Ta$_{20}$Ti$_3$Al$_{15}$Sn in C2/m | ML-r2SCAN | negative ratio of transverse to axial strain 0.28
AgRhO$_2$ in R$\bar{3}$m | ML-r2SCAN | negative ratio of transverse to axial strain 0.39
MgLiIn10S16 in C2 | ML-r2SCAN | negative ratio of transverse to axial strain 0.34
Mn$_2$Ir$_{21}$B$_6$ in P2$_1$/m | ML-r2SCAN | negative ratio of transverse to axial strain 0.31
GaSnF$_4$ in P$\bar{3}$1m | ML-r2SCAN | negative ratio of transverse to axial strain 0.33
ScVCoB6 in P2/m | ML-r2SCAN | negative ratio of transverse to axial strain 0.17
Mn$_6$YAg$_3$O$_{11}$ in Cm | ML-r2SCAN | negative ratio of transverse to axial strain 0.37
V$_5$As$_4$ in I4/m | ML-r2SCAN | negative ratio of transverse to axial strain 0.20
WPbTeO$_6$ in P312 | ML-r2SCAN | negative ratio of transverse to axial strain 0.31
Ta$_9$Zn$_{10}$Mo$_6$Pd$_5$ in Amm2 | ML-r2SCAN | negative ratio of transverse to axial strain 0.31
SrCaMoTe$_4$ in Pc | ML-r2SCAN | negative ratio of transverse to axial strain 0.31
KLiNdNbO₅ in P4/nmm, No. 129 | ML-r2SCAN | negative ratio of transverse to axial strain 0.28
La$_5$SnAl$_2$ in I4/mcm | ML-r2SCAN | negative ratio of transverse to axial strain 0.29
Ba2InGeS5 in Cmc21 | ML-r2SCAN | negative ratio of transverse to axial strain 0.29
SrCa$_2$V$_2$MoPt in Pmm2 | ML-r2SCAN | negative ratio of transverse to axial strain 0.29
Ge$_{12}$H$_{10}$F$_2$ZnO$_4$ in C2/c | ML-r²SCAN+rVV10 | negative ratio of transverse to axial strain 0.25
Sc2MnZnGe in P4/mmm | ML-r2SCAN | negative ratio of transverse to axial strain 0.22
Cu$_3$Ni$_7$TePt$_6$ in P2/m | ML-r2SCAN | negative ratio of transverse to axial strain 0.33
Tl$_2$V$_5$As$_3$O$_{20}$F$_5$ in Pmmn | ML-r²SCAN+rVV10 | negative ratio of transverse to axial strain 0.26
TaPt$_2$B$_4$ in P$\bar{3}$1c | ML-r2SCAN | negative ratio of transverse to axial strain 0.35
Th$_3$Sb$_2$S in P$\bar{3}$m1 | ML-r2SCAN | negative ratio of transverse to axial strain 0.30
Ti3NbAl2N2 in P3m1 | ML-r2SCAN | negative ratio of transverse to axial strain 0.21
CsCuVO$_4$ in Cmcm | ML-r2SCAN | negative ratio of transverse to axial strain 0.31
MgPt$_7$ in Fm$\bar{3}$m | ML-r2SCAN | negative ratio of transverse to axial strain 0.36
Ca$_5$Ni$_2$Sn in P2/c | ML-r2SCAN | negative ratio of transverse to axial strain 0.28
Fe$_3$PWO$_4$F$_{10}$ in P2$_1$ | ML-r²SCAN+U | negative ratio of transverse to axial strain 0.27
AgInF$_6$ in R$\bar{3}$ | ML-r2SCAN | negative ratio of transverse to axial strain 0.17
ordered Cs$_{0.5}$K$_{0.5}$NdTeS in P2$_1$ | ML-r2SCAN | negative ratio of transverse to axial strain 0.26
C$_{11}$H$_{14}$N$_4$O$_5$ in P$\bar{1}$ | ML-r²SCAN+rVV10 | negative ratio of transverse to axial strain 0.32
lanthanum fluorocarbonate in P$\bar{6}$2c | ML-r²SCAN+U | negative ratio of transverse to axial strain 0.32
Ca$_4$NiAg$_3$ in P4/mmm | ML-r2SCAN | negative ratio of transverse to axial strain 0.31
La$_3$SbN$_2$ in Pmmn | ML-r2SCAN | negative ratio of transverse to axial strain 0.30